ML estimates for materials that may not exist (not simulated directly)

crystal & symmetry & case & method & work function [eV] \\
\hline
Fe$_2$Pd$_8$As & C2/m & (201) slab & ML-GGA-PBEsol & 4.84 \\
Hf$_4$Co$_4$Si$_7$ & I4/mmm & (100) slab & ML-r²SCAN & 4.49 \\
Sr$_2$Cu$_6$P$_5$ & I4/mmm & (116) slab & ML-r²SCAN & 3.95 \\
YPt3 & Pm-3m & (211) surface & ML-r²SCAN & 4.18 \\
Hf$_{23}$Ti$_7$VZn$_{28}$Ni$_9$ & P2 & (12-3) slab & ML-GGA-PBEsol & 4.08 \\
Ca2In17 & R-3m & (0001) surface & ML-r²SCAN & 3.85 \\
CrNb$_2$Te$_4$ & C2/m & (20-1) slab & ML-r2SCAN+rVV10 & 4.62 \\
Sr$_3$Zn$_3$Al & C2/m & (011) slab & ML-r²SCAN & 2.42 \\
Re$_3$Al & R-3c & (21-31) slab & ML-GGA-PBEsol & 4.82 \\
La$_3$Au$_5$ & Cmcm & (010) slab & ML-r²SCAN & 3.43 \\
Ti$_3$V$_2$N$_5$ & P2/c & (10-1) slab & ML-r²SCAN & 3.04 \\
YMgAl & I-4m2 & (001) slab & ML-r²SCAN & 3.37 \\
Pd$_4$Ge$_3$Si & Pm & (001) slab & ML-r²SCAN & 4.54 \\
Tm3Pt & Pnma & (112) surface & ML-r²SCAN & 3.39 \\
Ba$_3$ZnFe$_{18}$Ge$_{17}$ & I-42m & (110) slab & ML-r2SCAN+rVV10 & 3.30 \\
Ca$_4$PtAu$_3$ & Pmm2 & (010) slab & ML-r²SCAN & 2.95 \\
Sc$_2$NbRu$_3$ & Cmmm & (101) slab & ML-r²SCAN & 3.68 \\
Zn3PdBi & Imma & (110) surface & ML-r²SCAN & 4.23 \\
TiNbVIn & F-43m & (331) slab & ML-r²SCAN & 4.08 \\
CsPt$_2$P$_2$ & I4/mmm & (102) slab & ML-r²SCAN & 3.52 \\
MnPd$_3$ & P6$_3$/mmc & (0001) slab & ML-r2SCAN+rVV10 & 4.92 \\
YPdAs & P6$_3$/mmc & (10-10) slab & ML-r2SCAN+rVV10 & 3.86 \\
V4LaN2 & Cmcm & (023) surface & ML-r²SCAN & 3.10 \\
Ga$_2$TiGe & P4$_2$/mmc & (110) slab & ML-GGA-PBEsol & 4.32 \\